Machine-learning estimates, not calculations

1. HfO₂ (Pca2₁), defect pair of W replacing Hf and As replacing Hf: ML-estimated HSE06 (remark: shallow levels aren't counted) charge-state transition level (+/2+) under the CBM 2.88 eV